Estimates from a network trained on simulations for possibly hypothetical materials

We ran an ML model of a learned potential on silicon lanthanum oxide glass (La/(Si+La) = 0.04) and found that its density is 2.3 g/cm³.
When non-crystalline Si0.51Mg0.33Y0.16O0.795N0.53 is calculated with an ML model of a learned potential, the density is 3.3 g/cm³.
When non-crystalline Si0.48Y0.38Ta0.14O1.144N0.49 is calculated with an ML model of a learned potential, the density is 4.7 g/cm³.
We ran an ML model of a learned potential on non-crystalline Si0.47Al0.45Ta0.08O1.606N0.14 and found that its density is 3.0 g/cm³.